{"formula": "Cu (111)/HfSi2 (101) (C49 type)", "xc": "ML-r²SCAN+rVV10", "remark": "this method failed a lab check", "work of separation [J/m²]": 2.98}
{"formula": "Ca2BiSbO6", "sg": "No. 225", "xc": "ML-HSE06 hybrid DFT", "electronic permittivity": 4.32}